Machine-learning estimates, not calculations

Calculations on the first-neighbour pair formed by an extra Li atom between lattice sites and a single F atom replacing O in α-quartz SiO2 with ML-HSE06 (remark: shallow levels aren't counted) yield a 0/-2 thermodynamic level (from VBM) of 7.66 eV.
With ML-estimated HSE06, we obtain for Ge substituting for Zr immediately neighbouring substitutional Sn on the Zr site in monoclinic ZrO2 (remark: shallow levels aren't counted) a E(-2/-4) − E_VBM of 4.46 eV.
With ML-estimated HSE06, we obtain for the nearest-neighbour configuration of a single Te atom replacing O and one Li atom in place of a host Ge atom in alpha-quartz GeO2 (space group P3121) (remark: shallow levels aren't counted) a transition level above valence band (-1/-2) of 4.46 eV.
With ML-estimated HSE06, we obtain for a nearest-neighbor pair of a Cd atom occupying a B site and Ca on the B site in h-BN (remark: shallow levels aren't counted) a transition level above valence band (+2/+1) of 0.23 eV.
With ML-predicted HSE06, we obtain for Ag on Sr's site next to interstitial Cr in tetragonal SrTiO3 (remark: shallow levels aren't counted) a 0/-1 charge-state transition energy above the VBM of 3.28 eV.
Calculations on the C_i-Cu_i complex in wurtzite ZnO (space group P63mc) with surrogate HSE06 (remark: shallow levels aren't counted) yield a ε(+3/+2) − E_V of 0.49 eV.
With surrogate HSE06, we obtain for the B_C-N_i complex in 4H-SiC (space group P63mc) (remark: shallow levels aren't counted) a location of ε(+2/+1) above the valence band edge of 0.99 eV.
Calculations on a Cl_i interstitial next to a sodium atom at an interstitial site in diamond cubic Si (space group Fd-3m) with ML-estimated HSE06 (remark: shallow levels aren't counted) yield a ε(+1/0) − E_V of 0.86 eV.
Calculations on Be on Ga's site next to K on Ga's site in zinc-blende GaP with estimated HSE06 (remark: shallow levels aren't counted) yield a (0/-1) level measured from the valence band maximum of 0.24 eV.
With ML-HSE06, we obtain for an extra Cu atom between lattice sites with substitutional B on the Al site as its nearest neighbour in sapphire (Al2O3) (remark: shallow levels aren't counted) a ε(+2/+1) referenced to the valence band edge of 2.89 eV.
With ML-predicted HSE06, we obtain for P on N's site next to Se on N's site in wurtzite GaN (space group P63mc) (remark: shallow levels aren't counted) a +2/+1 charge-state transition energy above the VBM of 0.03 eV.
With ML-predicted HSE06, we obtain for the B_Hf substitutional defect with Cu at an interstitial site as its nearest neighbour in baddeleyite-type HfO2 (remark: shallow levels aren't counted) a +3/+2 level, VBM-referenced of 0.2 eV.
With ML-HSE06, we obtain for one Be atom in an interstitial position directly beside an interstitial C atom in rock-salt MgO (remark: shallow levels aren't counted) a ε(+1/0) − E_V of 3.79 eV.
Calculations on barium substituting for zirconium paired with germanium at a zirconium site in Hf0.5Zr0.5O2 in hafnia's polar orthorhombic form, with Hf and Zr in alternate (001) planes with ML-predicted HSE06 (remark: shallow levels aren't counted) yield a -2/-3 charge-state transition energy above the VBM of 5.1 eV.
With ML-estimated HSE06, we obtain for F on As's site next to F on As's site in zinc-blende GaAs (space group F-43m) (remark: shallow levels aren't counted) a location of ε(+2/0) above the valence band edge of 0.65 eV.
Calculations on Ta on the Mo sublattice in the first coordination shell of one Ta atom in place of a host Mo atom in 2H-MoS2 with ML-estimated HSE06 (remark: shallow levels aren't counted) yield a ε(-1/-2) above the valence band maximum of 0.36 eV.